Neural-network predictions for real and hypothetical materials (not simulated directly).

formula, symmetry, case, method, lattice thermal conductivity [W/(m K)]
In7PdTaO8, F-43m, 300 K, ML-DFT (r2SCAN), 3.4
InVO(PO4), P-1, at 300 K, ML-r2SCAN+U, 6
SbTeI, Pnma, at 300 K, ML-r2SCAN+rVV10, 1.1
YZrAsS5, P212121, 300 K, ML-r2SCAN+rVV10, 1.3
Sb2SeS2, P21/c, at 300 K, ML-r2SCAN+rVV10, 1.4
Sn3N4, Pm, at 300 K, ML-DFT (r2SCAN), 45
Ba6Mg2SiGe3O16, P-3, 300 K, ML-DFT (r2SCAN), 1.8
K2NiF4-type La2NiO4, -, 300 K, ML-r2SCAN+U, 4